Within ML-r²SCAN+rVV10 with HSE06 band edges, the NaI(110)/t-ZrO2(101) interface is found to have a barrier height for holes going from the film to the substrate of 1.86 eV.
Within ML-r²SCAN+rVV10 with HSE06 band edges, the AlInP2(100) [zincblende (110)]/SiB3(100) interface is found to have a barrier height for holes going from the film to the substrate of 0.17 eV.
Within ML-r²SCAN+rVV10 with HSE06 band edges, Fm-3m AgBr(110) on Pm-3m Mg3NF3(100), fit 2 is found to have a barrier height for holes going from the film to the substrate of 0.99 eV.
Within ML-r²SCAN+rVV10 with HSE06 band edges, the hexagonal MoS2(0001)/SiC(110) (F-43m) interface is found to have a barrier height for holes going from the film to the substrate of 0.98 eV.
Within ML-r²SCAN+rVV10 with HSE06 band edges, the cubic C(110)/Sc2Se3(001) interface is found to have a barrier height for holes going from the film to the substrate of -0.68 eV.
the CeO2(111)/BaWO4(001) interface was studied in ML-r²SCAN+rVV10 with HSE06 band edges, where its barrier height for holes going from the film to the substrate equals 0.83 eV.
the hexagonal Si3N4(11-20)/trigonal GeO2(10-11) interface was studied in ML-r²SCAN+rVV10 with HSE06 band edges, where its barrier height for holes going from the film to the substrate equals 1.94 eV.
the CdSiAs2(101)/HfSe2(0001) interface was studied in ML-r²SCAN+rVV10 with HSE06 band edges, where its barrier height for holes going from the film to the substrate equals 0.57 eV.
Within ML-r²SCAN+rVV10 with HSE06 band edges, Pn-3m Ag2O(100) on P4/nmm CaHCl(001) is found to have a barrier height for holes going from the film to the substrate of 1.52 eV.
Within ML-r²SCAN+rVV10 with HSE06 band edges, the Sc2O3(100)/Bi12GeO20(100) interface is found to have a barrier height for holes going from the film to the substrate of -0.61 eV.
I4/mmm Ca4P2O(001) on Fd-3m Ge(100), fit 2 was studied in ML-r²SCAN+rVV10 with HSE06 band edges, where its barrier height for holes going from the film to the substrate equals -1.38 eV.
Within ML-r²SCAN+rVV10 with HSE06 band edges, the Tm2O3(110)/SrN6(011) interface (remark: 4f levels left out) is found to have a barrier height for holes going from the film to the substrate of 0.10 eV.